Estimates for ideal, clean interfaces

formula; theory; remark; work of separation [J/m²]
Ru₂Si(001) with a Pd₃Te₂(110) overlayer; ML-estimated r²SCAN+rVV10; -; 2.74
Ga(010)–K2NiF4-type Sr₂TiO₄(001) interface; ML-estimated r²SCAN+rVV10; this method failed a lab check: a work of adhesion's change between two substrates; 0.82
Sb₂Se₃(100) with an Ir(111) overlayer; ML-estimated r²SCAN+rVV10; this method failed a lab check: work of separation; 1.88
BaI₂(101) with a Bi₂O₂Se(112) overlayer; ML-estimated r²SCAN+rVV10; -; 0.63
Pm-3m PrCd(110) on P4/nmm CaHCl(001); ML-estimated r²SCAN+rVV10; this method failed a lab check: work of separation; 0.39
P63/mmc Nb2GaC(0001) on Cmcm HfTe5(021); ML-estimated r²SCAN+rVV10; -; 2.42
P63/mmc Pt2B(0001) on P6322 BaAl2O4(0001); ML-estimated r²SCAN+rVV10; this method failed a lab check: work of separation; 1.59
Y₂Ge₂O₇(001) with a LaP(100) overlayer; ML-estimated r²SCAN+rVV10; -; 1.05
P-3m1 Sb2Te(0001) on Imm2 Cu2GeTe3(101); ML-estimated r²SCAN+rVV10; -; 0.53
AgGaS₂(101) with a CdCl₂(0001) overlayer; ML-estimated r²SCAN+rVV10; -; 0.22
Im-3m Li(100) on P-31c Ti3O(0001); ML-estimated r²SCAN+rVV10; -; 1.82
BaF₂(111) with a TbMg(100) overlayer; ML-estimated r²SCAN+rVV10; this method failed a lab check: work of separation; 0.95